Surrogate-model predictions for known or invented materials (not calculations)

ML-r²SCAN with HSE06 band edges run on GaIn2P3 (space group Cc), interstitial P (remark: further charges may be stable) finished: (0/-) CTL above the VBM = 1.19 eV
ML-HSE06 run on Sr₃P₆O₆N₈ (space group P-3, trigonal), Li_Sr (remark: further charges may be stable) finished: (0/-) CTL above the VBM = 0.32 eV
ML-r²SCAN+rVV10 with HSE06 band edges run on La₃SbS₆ (space group Cmc2₁, orthorhombic), W_Sb (remark: further charges may be stable) finished: (0/-) CTL above the VBM = 1.71 eV
ML-DD-RSH-CAM run on lutetium selenide (Lu₂Se₃) (space group C2/m, monoclinic), V_Se (remark: further charges may be stable) finished: (0/-) CTL above the VBM = 2.63 eV
ML-HSE06 run on Cu₂SiSe₃ (space group Cc, monoclinic), B_Si (remark: further charges may be stable) finished: (0/-) CTL above the VBM = 0.05 eV
ML-HSE06 run on Be₂Si₂Sb₃P (space group C2, monoclinic), C_P (remark: further charges may be stable) finished: (0/-) CTL above the VBM = 0.03 eV
ML-DD-RSH-CAM run on α-Li₅AlO₄, Ca_Li (remark: further charges may be stable) finished: (0/-) CTL above the VBM = 8.45 eV
ML-r²SCAN with HSE06 band edges run on strontium niobium nitride (Sr₂NbN₃) (space group C2/c, monoclinic), Ti_Nb (remark: further charges may be stable) finished: (0/-) CTL above the VBM = 0.72 eV
ML-DD-RSH-CAM run on ordered inverse spinel Mg₂TiO₄, Hᵢ (remark: further charges may be stable) finished: (0/-) CTL above the VBM = 6.11 eV
ML-HSE06 run on BaSc₂O(BO₃)₂ (space group R32, rhombohedral), Ni_Sc (remark: further charges may be stable) finished: (0/-) CTL above the VBM = 2.19 eV
ML-DD-RSH-CAM run on HgCd3Te4 (space group I-42m), Fe on Hg's site (remark: further charges may be stable) finished: (0/-) CTL above the VBM = 1.65 eV
ML-HSE06 run on BaCaZn₄Se₃S₃ (space group P-1, triclinic), V_S (remark: further charges may be stable) finished: (0/-) CTL above the VBM = 2.65 eV